Machine-learning estimates, not calculations

Compound, Theory, Remark, W_sep [J/m²]
cubic InSb(100) grown on foordite SnNb₂O₆(001), surrogate r²SCAN+rVV10, -, 0.45
Pm-3m Sr3SnO(100) on Cmcm BaPd(010), surrogate r²SCAN+rVV10, -, 0.86
Pmmn Ag3Sn(001) on I-4 Ti3Ge(110), surrogate r²SCAN+rVV10, -, 2.3
TaN(10-10) [P-62m] grown on cubic K₂O(111), surrogate r²SCAN+rVV10, this method failed a lab check: work of separation, 1.73
cubic FeNi₃(100) grown on monoclinic Nb₂Se(001), surrogate r²SCAN+rVV10, -, 2.55
monoclinic NdSe₂(100) grown on orthorhombic BiInO₃(110), surrogate r²SCAN+rVV10, -, 0.76
Fm-3m Al(111) on P63mc CdSe(10-10), surrogate r²SCAN+rVV10, this method failed a lab check: work of separation, 0.7
Pd(111) on SiO2(110) (rutile structure), surrogate r²SCAN+rVV10, this method failed a lab check: a work of adhesion's change between two substrates, 0.92
Na(110)/Mo-terminated Mo₂B(001) interface, surrogate r²SCAN+rVV10, "this method has passed no lab check, and failed one on pairs that react", 1.43
Pm-3m ScAl3(111) on Pn-3m Cu2O(111), surrogate r²SCAN+rVV10, this method failed a lab check: work of separation, 3.76
hexagonal WC(10-11) grown on hexagonal LaZn₅(10-10), surrogate r²SCAN+rVV10, -, 3.31
F-43m AlP(100) on P-421m BaTe3(001), surrogate r²SCAN+rVV10, -, 1.7
C2/m NbSb2(20-1) on Fd-3m MgSc2S4(100), surrogate r²SCAN+rVV10, this method failed a lab check: work of separation, 0.65
fcc Ag(110) grown on L12 VRh₃(100), surrogate r²SCAN+rVV10, -, 3.01
Pnma CaSnO3(010) on R-3m NaHoS2(10-14), surrogate r²SCAN+rVV10, -, 1.72
bcc Cs(110) grown on tetragonal TiAlN₂(001) [rock salt (100)], surrogate r²SCAN+rVV10, -, 0.36